Rough figures, taken from calculations and perturbed at random

rutile germanium dioxide, Sn interstitial migration, +4 charge state by approximate r2SCAN meta-GGA => migration barrier (along [0 1 0]) 2.3 eV